Estimated by a model fitted to DFT

crystal, space group, system, functional, remark, result
β-Ga2O3, -, nearest-neighbor pair of calcium on the gallium site and arsenic in place of one gallium atom, estimated HSE06, shallow levels aren't counted, (+1/-1) level measured from the valence band maximum 3.32 eV
silicon, -, interstitial Cl next to a Co interstitial, estimated HSE06, -, binding energy for all-neutral constituents 0.93 eV
GeO2, P3121, "N on interstitial sites with charge 0, α-quartz", ML-predicted HSE06, -, migration barrier 1.44 eV
HfO2, Pca21, substitutional Mn on the Hf sublattice next to a Na_Hf substitution, ML-HSE06, -, binding energy (positive if they attract) (Mn_Hf(-1) + Na_Hf(-3) → Mn_Hf–Na_Hf(-4)) -0.21 eV
bixbyite Y2O3, -, Hf on Y's site next to P on Y's site, ML-estimated HSE06, -, neutral binding energy 0.92 eV
α-quartz SiO2, -, Sn_Si-C_i complex, estimated HSE06, -, E_B (neutral) 1.06 eV
4H-SiC, -, -1 state of As_C + V_C complex, surrogate r2SCAN, -, migration enthalpy 3.99 eV
monoclinic ZrO2, -, Ti on Zr's site next to interstitial Zr, surrogate HSE06, -, pair binding energy (Ti_Zr(-1) + Zr_i(-1) → Ti_Zr–Zr_i(-2)) 0.87 eV
alpha-GaN, -, Co atom at an interstitial site next to a F atom at an interstitial site, estimated HSE06, -, binding energy in the neutral charge state 3.43 eV
"Hf0.5Zr0.5O2 in hafnia's polar orthorhombic form, with Hf and Zr in alternate (001) planes", -, Zn substituting for Hf directly beside the Ca-on-Zr substitution, ML-HSE06, shallow levels aren't counted, transition level above valence band (+1/0) 0.53 eV
zinc-blende InP, F-43m, Hf on In's site next to P on In's site, estimated HSE06, -, pair binding energy (Hf_In(+1) + P_In(+2) → Hf_In–P_In(+3)) -0.55 eV
c-In2O3, -, germanium in place of one indium atom beside arsenic on the indium site, surrogate HSE06, -, binding energy of the neutral pair 0.17 eV
w-AlN, -, nearest-neighbour configuration of one Cd atom in place of a host Al atom and one Li atom in an interstitial position, ML-predicted HSE06, -, pair binding energy at total charge +1 0.28 eV
GaAs, -, "+2 state of Cu in interstitial configuration, zinc-blende", estimated r2SCAN, -, migration barrier 0.36 eV
wurtzite ZnO, -, nearest-neighbour configuration of Nb on the Zn sublattice and the B-on-Zn substitution, ML-HSE06, -, "binding energy, neutral complex from neutral partners -0.18 eV"
zinc-blende AlAs, -, Mn atom at an interstitial site beside a Be atom occupying an Al site, ML-predicted HSE06, -, pair binding energy at total charge -1 0.25 eV
CaF2, Fm-3m, In atom occupying a Ca site paired with a S atom occupying a F site, ML-HSE06, -, binding energy (positive if they attract) (In_Ca(+1) + S_F(+3) → In_Ca–S_F(+4)) -0.79 eV
Si2N2O, Cmc21, single Na atom replacing Si directly beside Hf occupying one Si site, ML-predicted HSE06, shallow levels aren't counted, E(-2/-3) − E_VBM 3.22 eV
CdTe, F-43m, "vacancy-mediated Ba_Cd (V_Cd partner), q = -2, zinc-blende", estimated r2SCAN, -, rate-limiting migration barrier 1.59 eV
tungstenite (WS2), P63/mmc, B-on-W substitution directly beside a single Cr interstitial, ML-predicted HSE06, -, pair binding energy (B_W(-1) + Cr_i(+1) → B_W–Cr_i(0)) 2.38 eV
C, Fd-3m, P occupying one C site and one Ru atom in place of a host C atom side by side, ML-predicted HSE06, -, stabilization energy of the pair in P_C(0) + Ru_C(-1) + e⁻ → P_C–Ru_C(-2) 2.46 eV
Cu2O, Pn-3m, In_Cu-V_O complex, estimated HSE06, -, neutral binding energy 0.42 eV
InGaZnO4, P2/m, "Mn_Ga-Cr_i complex, an ordered alloy", estimated HSE06, shallow levels aren't counted, thermodynamic charge transition level (+4/+3) from the valence band 0.25 eV
bulk 2H-MoS2, -, complex of a F interstitial and interstitial H, ML-estimated HSE06, -, binding energy (positive if they attract) (F_i(-1) + H_i(+1) → F_i–H_i(0)) 0.95 eV
MgO, -, "interstitial Na atom, q = +1, rock-salt", ML-predicted HSE06, -, migration barrier 1.16 eV
HfSiO4, I41/amd, "Ti migration by the interstitial mechanism, zircon-type, charge +3", ML-predicted r2SCAN, -, energy barrier for diffusion (excluding formation) 0.59 eV
hexagonal La2O3, -, F on O's site next to Re on La's site, ML-HSE06, -, pair binding energy for a Fermi level at the conduction band's bottom 0.42 eV